# Machine-learning estimates for possibly hypothetical materials (not calculations)

AuBa₂O₆Sc [#225] was studied in ML-r2SCAN+SOC, where its valence spin splitting coefficient α equals 0.0000 eV Å.
Ca2ZnTiS5 [Cmc21] was studied in ML-r2SCAN+SOC, where its valence spin splitting coefficient α equals 0.0832 eV Å.
monoclinic zinc diarsenide was studied in ML-r2SCAN+SOC, where its valence spin splitting coefficient α equals 0.0000 eV Å.
Within ML-r2SCAN+SOC, BaBr₄Sr [#38] is found to have a valence spin splitting coefficient α of 0.0885 eV Å.
B₁₇BrH₁₂NO [#2] was studied in ML-r2SCAN+SOC, where its valence spin splitting coefficient α equals 0.0000 eV Å.
BaC₂CdO₆ [#148] was studied in ML-r2SCAN+SOC, where its valence spin splitting coefficient α equals 0.0000 eV Å.
Within ML-r2SCAN+SOC, B₃₆H₃₆N₂Si₂ [#2] is found to have a valence spin splitting coefficient α of 0.0000 eV Å.
Within ML-r2SCAN+SOC, Ac₂O₄Zn [#12] is found to have a valence spin splitting coefficient α of 0.0000 eV Å.
CaGa₂GeS₄ [#121] was studied in ML-r2SCAN+SOC, where its valence spin splitting coefficient α equals 0.1129 eV Å.
dirubidium pentafluoroaluminate [#63] was studied in ML-r2SCAN+SOC, where its valence spin splitting coefficient α equals 0.0000 eV Å.
Within ML-r2SCAN+SOC, C₁₂H₁₂F₄O₈Cd [#2] is found to have a valence spin splitting coefficient α of 0.0000 eV Å.
Within ML-r2SCAN+SOC, Cs2HfZnSe3S [P-3] is found to have a valence spin splitting coefficient α of 0.0000 eV Å.
Within ML-r2SCAN+SOC, BiCsS₃Sn [#11] is found to have a valence spin splitting coefficient α of 0.0000 eV Å.
Within ML-r2SCAN+SOC, C₇H₆N₂O₃ [#14] is found to have a valence spin splitting coefficient α of 0.0000 eV Å.
Rb2BeF4 [Pnma] was studied in ML-r2SCAN+SOC, where its valence spin splitting coefficient α equals 0.0000 eV Å.
C18H26N4O10Pu2 [P-1] was studied in ML-r2SCAN+SOC, where its valence spin splitting coefficient α equals 0.0000 eV Å.